Output of a DFT surrogate for possibly hypothetical materials:

ML-r²SCAN run on NiAs2 (nickel diarsenide) [Pa-3, no. 205] finished: Debye temperature from the first moment of the phonon density of states = 386 K
ML-r2SCAN shifted to the HSE06 gap+SOC run on KFrI2 [P4/mmm, no. 123] finished: birefringence in the long-wavelength limit = 0.0040
ML-r²SCAN run on CoScSrSi2 [I-4m2, no. 119] finished: imaginary part of the interband dielectric function at 5 eV = 7.37
ML-r²SCAN run on PuCuCaSe3 [Cmcm, no. 63] finished: CB1–CB2 separation within the CBM spin channel = 0.01 eV
ML-r²SCAN run on RbB2F7 [P1, no. 1], at 300 kelvin finished: coherence contribution to lattice thermal conductivity in percent = 40.5
ML-r²SCAN run on Ag4Sc6Ca2Sr3 [P4/mmm, no. 123] finished: imaginary part of the interband dielectric function at 0.75 eV = 40.9
ML-r²SCAN run on Sc8Sb4As3Se3S6 [Cmcm, no. 63] finished: reflectance at the local minimum of the reflection spectrum = 35.4 %
ML-r²SCAN run on Pt9PdNb2 [P4/mmm, no. 123] finished: imaginary part of the interband dielectric function at 0.5 eV = 60
ML-r²SCAN run on AuGa2Zn2Ta [P6_3/mmc, no. 194] finished: R at λ = 550 nm = 50.9 %
ML-r²SCAN run on Mg5Sc6Ga8Ag4 [R3m] finished: plasmonic figure of merit −ε′/ε″ at 633 nm = 0.07
ML-r2SCAN with HSE06 band edges run on RhPb2 on InGaAs2(110) (remark: this method failed a lab check) finished: p-SBH = 0.47 eV
ML-r²SCAN run on Ti6B5 [C2/m] finished: imaginary part of the interband dielectric function at 5 eV = 9.1
ML-r²SCAN run on Ag4Sc2YSi4 [Immm, no. 71] finished: lowest plasmon energy = 14.5 eV
ML-r²SCAN run on BaPt [P2_13, no. 198] finished: ε1 at 633 nm = 6.6
ML-r²SCAN run on Dy3AlCrSe7 [P1] finished: F_vib(200 K) = -1.8 meV atom⁻¹
ML-r²SCAN run on W3Ta [P2/m, no. 10] finished: absorption cross section per unit volume of a small sphere in water from 400 to 700 nm = 11.9 μm²/μm³